| Crystal | Space group | Functional | Remark | Highest-frequency Γ mode without LO–TO splitting [cm⁻¹] |
|---|---|---|---|---|
| NaZnAl2N3 | C2/m | ML-r2SCAN meta-GGA | without LO-TO splitting | 826 |